Machine-learning estimates, not calculations

Task: estimate the estimated HSE06 result for Mo on Ga's site next to O on N's site in wurtzite GaN (P63mc) (remark: shallow levels aren't counted).
Answer: charge-state transition level (3+/4+) referenced to the VBM 0.05 eV